crystal & theory & remark & unrelaxed work of separation [J/m²] \\
\hline
crystalline NbTi gate electrode on amorphous HfSiO4, with 4.5 interfacial O atoms per nm² & ML-DFT (r2SCAN) & a learned potential made the glass & 2.1 \\
La3Au gate electrode on amorphous ZrO2 & ML-DFT (r2SCAN) & a learned potential made the glass & 3.8 \\